Machine-learning estimates, not calculations

MgO in Fm-3m, Ag migration by the interstitial mechanism, rock-salt, charge +2 by surrogate DFT (r2SCAN) -> migration barrier 0.87 eV
wurtzite gallium mononitride, magnesium-chlorine pair (Mg_{Ga}–Cl_{i}) by surrogate hybrid DFT (HSE06) (remark: shallow levels aren't counted) -> transition level above valence band (0/-1) 2.88 eV
c-diindium trioxide, molybdenum-molybdenum pair (MoIn–MoIn) by ML-predicted hybrid DFT (HSE06) (remark: shallow levels aren't counted) -> transition level above valence band (+5/+4) 0.84 eV
zinc-blende GaP in F-43m, Ti on Ga's site next to a vacancy of P by ML-estimated hybrid DFT (HSE06) (remark: shallow levels aren't counted) -> transition level above valence band (+2/+1) 0.49 eV
tetragonal tin(II) oxide in P4/nmm, Ge_{i} diffusion, doubly positive by ML-predicted hybrid DFT (HSE06) -> migration barrier 0.99 eV
theta-Al2O3 in C2/m, Ga on Al's site next to interstitial Cu by ML-predicted hybrid DFT (HSE06) (remark: shallow levels aren't counted) -> transition level below conduction band (+3/+2) 6.23 eV
InGaZnO4 (indium gallium zinc oxide) in P2/m, phosphorus-zinc pair (PZn–ZnGa), modeled as an ordered alloy by ML-hybrid DFT (HSE06) (remark: shallow levels aren't counted) -> transition level above valence band (+2/0) 2.62 eV
rutile tin(IV) oxide in P42/mnm, Ta_{i} diffusion, net charge +4 by estimated hybrid DFT (HSE06) -> migration barrier 1.36 eV
YF3 in Pnma, As migration by the interstitial mechanism, orthorhombic, charge +5 by ML-estimated hybrid DFT (HSE06) -> migration barrier 2.36 eV
BN in F-43m, Cd on B's site next to Zr on B's site by estimated hybrid DFT (HSE06) -> binding energy (positive if they attract) (between neutral defects) 4.45 eV
4H-carborundum in P63mc, Mg_{i} diffusion, doubly positive by estimated hybrid DFT (HSE06) -> migration barrier 2.41 eV
tetragonal strontium titanium trioxide in I4/mcm, silicon-tin pair (SiSr–SnTi) by ML-estimated hybrid DFT (HSE06) -> binding energy (positive if they attract) (Si_Sr(0) + Sn_Ti(0) → Si_Sr–Sn_Ti(0)) -0.02 eV
A-type lanthanum sesquioxide, scandium-zirconium pair (ScLa–ZrLa) by ML-predicted hybrid DFT (HSE06) (remark: shallow levels aren't counted) -> transition level above valence band (+2/+1) 0.48 eV
diamond cubic Si in Fd-3m, Ag on Si's site next to Zn on Si's site by ML-hybrid DFT (HSE06) -> binding energy (positive if they attract) (Ag_Si(0) + Zn_Si(-1) → Ag_Si–Zn_Si(-1)) 1.69 eV
monoclinic zirconium(IV) oxide in P21/c, aluminum-iron pair (Al_{Zr}–Fe_{i}) by ML-hybrid DFT (HSE06) (remark: shallow levels aren't counted) -> transition level above valence band (0/-1) 4.11 eV
2H-moly disulfide in P63/mmc, indium-oxygen pair (In_{Mo}–O_{i}) by surrogate hybrid DFT (HSE06) (remark: shallow levels aren't counted) -> transition level above valence band (-1/-2) 0.57 eV
monoclinic hafnium(IV) oxide, aluminum-cobalt pair (Al_{Hf}–Co_{i}) by ML-predicted hybrid DFT (HSE06) (remark: shallow levels aren't counted) -> transition level above valence band (+2/+1) 1.77 eV
zircon-type hafnium(IV) silicate in I41/amd, Ar_{i} diffusion, net charge 0 by surrogate DFT (r2SCAN) -> migration barrier 0.18 eV
rutile TiO2 in P42/mnm, Te on O's site next to interstitial F by ML-predicted hybrid DFT (HSE06) -> binding energy (positive if they attract) (between neutral defects) 0.97 eV
zinc-blende gallium monoarsenide, vacancy-fluorine pair (V_{Ga}–F_{i}) by surrogate hybrid DFT (HSE06) (remark: shallow levels aren't counted) -> transition level below conduction band (0/-1) 0.81 eV
hcp titanium in P63/mmc, titanium-vacancy-assisted migration of titanium-site lanthanum by ML-estimated DFT (r2SCAN) -> migration barrier 1.05 eV
HfZrO4 in Pc, Sc on Hf's site next to W on Zr's site, an ordered alloy by ML-estimated hybrid DFT (HSE06) (remark: shallow levels aren't counted) -> transition level above valence band (-4/-5) 5.5 eV
diamond (carbon), gold-beryllium pair (AuC–BeC) by surrogate hybrid DFT (HSE06) -> binding energy (positive if they attract) (Au_C(-1) + Be_C(-1) → Au_C–Be_C(-2)) 3.15 eV
cubic scandium sesquioxide, cobalt-fluorine pair (Co_{i}–F_{i}) by estimated hybrid DFT (HSE06) (remark: shallow levels aren't counted) -> transition level above valence band (+3/+2) 0.39 eV